Machine-learning estimates, not calculations

estimated r2SCAN+rVV10 run on PbS(110)/BaSnO3(100) finished: ideal work of separation = 1.1 J/m2
estimated r2SCAN+rVV10 run on I-42d AgGaS2(110) on Immm Sr2PdO3(001) finished: ideal work of separation = 0.7 J/m2
estimated r2SCAN+rVV10 run on Cu2ZnSnSe4(001)/orthorhombic BaTiO3(100) finished: ideal work of separation = 1.1 J/m2
estimated r2SCAN+rVV10 run on α-W(100)/SrNbO3(010) finished: ideal work of separation = 3.2 J/m2
estimated r2SCAN+rVV10 run on Nb2B3(010)/Li3Sb(110) (remark: this method failed a lab check: work of separation) finished: ideal work of separation = 1.8 J/m2
estimated r2SCAN+rVV10 run on Ir2Si(001)/MgBe2N2(0001) (remark: this method failed a lab check: work of separation) finished: ideal work of separation = 1.5 J/m2
estimated r2SCAN+rVV10 run on MgB9N(0001)/AgCoO2(0001) finished: ideal work of separation = 2.4 J/m2
estimated r2SCAN+rVV10 run on SrNbO3(101)/MnPd(101) finished: ideal work of separation = 2.4 J/m2